Estimated by a model fitted to DFT

ML-HSE06 gives Ni migration by the interstitial mechanism in SiC (P63mc) (4H, charge +1) a migration barrier of 1.61 eV.